Surrogate-model predictions for materials that may not exist (not simulated directly)

ML-r²SCAN+rVV10 run on FeCo2Sb3 (space group P42/mnm) finished: Debye temperature = 341 K
ML-r²SCAN run on ZnN4Al4 (space group I4/mmm) finished: least unscreened plasma energy over polarisations = 2.05 eV
ML-r²SCAN run on La2Pt2Se (space group P4/mbm) finished: states at Fermi level = 0.309 per eV per atom
ML-r²SCAN+rVV10 run on a-HfAlSiOx (Hf:Al:Si = 47:28:25) (remark: a learned potential made the glass) finished: mean bond length = 1.942 Å
ML-r²SCAN run on Cu3InO3 (space group I4132) finished: vibrational free energy (200 K) = 31.5 meV/atom
ML-r²SCAN+U run on Ca2W3O8 (space group Cm) finished: largest thickness coupling k2 = 1.94 %
ML-r²SCAN+U run on MgSn(CO3)2 (space group R-3) finished: net magnetic moment = 0.000 μB/atom
ML-r²SCAN+rVV10 run on InGaSb2(001) [zincblende (100)] with an InVO4(001) overlayer finished: shortest distance across = 1.94 Å
ML-r²SCAN run on HfTiIrPd (space group F-43m) finished: spin polarisation at Fermi level = 6 %
ML-r²SCAN run on Ba22CaGe21 (space group Cmcm) finished: daylight through a 10 nm film = 30.4 %
ML-r²SCAN run on ordered ZrZn0.2Cd0.8 (space group P4/mmm) finished: cohesive energy = 3.55 eV/atom
ML-r²SCAN run on CaHfGe2 (space group R-3m) finished: longitudinal sound speed = 4.33 km/s
ML-r²SCAN run on La2Ru4BiAs3 (space group P2/m) finished: states at Fermi level with spin-orbit coupling = 0.499 per eV per atom
ML-r²SCAN+rVV10 run on Ag2ZnSnTe4 (space group I-4), 300 K finished: lattice thermal conductivity = 1.54 W/(m K)
ML-r²SCAN run on VNb2Ni3 (space group P2/c) finished: absorption of a small sphere in water (700 to 1350 nm) = 3.53 μm²/μm³
ML-r²SCAN run on AgGe (space group P63/mmc) finished: reflectance (633 nm) = 79.3 %
ML-r²SCAN run on RhSr3Sc4 (space group Pmmm) finished: interband ε2 (0.5 eV) = 55
ML-r²SCAN+rVV10 with HSE06 band edges run on BeCdPt7Se16 (space group R-3m), fluorine replacing selenium, Δμ at the growth limit of lowest defect ΔH_f (remark: further charges may be stable) finished: formation energy with Fermi level at valence band top (charge -1) = 2.61 eV
ML-r²SCAN run on MoFe2Pt (space group I-4m2) finished: permittivity at 633 nm (ε2) = 32.4
ML-r²SCAN run on CaMgSr2O4 (space group I-42m) finished: distance to the next conduction band = 1.32 eV
ML-r²SCAN run on Ba4Cu2S7 (space group P21/c) finished: hole polaron binding = 74 meV
ML-r²SCAN run on Sr2Si16NiPt7Rh14 (space group P2/m) finished: resistivity times mean free path along worst axis = 56 ×10⁻¹⁶ Ω m²
ML-r²SCAN with spin–orbit coupling run on Li2SnF6 (space group P42/mnm) finished: conduction spin splitting = 0.0 meV
ML-r²SCAN+rVV10 run on Y4AsS3 (space group Cmmm) finished: hydrostatic bulk modulus = 93 GPa
ML-r²SCAN run on Ga6ZnSn2 (space group Cmmm) finished: interband ε2 (1.25 eV) = 66
ML-r²SCAN+rVV10 run on GaSbS4 (space group C2/m) finished: estimated least direct gap = 0.82 eV
ML-r²SCAN+U run on Fe(NO3)2 (space group Pa-3) finished: vibrational free energy (298 K) = 76 meV/atom
ML-r²SCAN run on CdAlP (space group I212121) finished: transverse sound speed = 2.65 km/s
ML-r²SCAN run on Mg4Pt2Al3 (space group C2/m) finished: unscreened plasma energy of free electrons = 5.07 eV
ML-r²SCAN+rVV10 run on Na2Sc2USe6 (space group C2/m) finished: net magnetic moment = 0.003 μB/atom
ML-r²SCAN run on ScRh2VB (space group P4/mmm) finished: transverse sound speed = 3.39 km/s
ML-r²SCAN+U run on HfPtO3 (space group P-1) finished: vibrational free energy (1000 K) = -236 meV/atom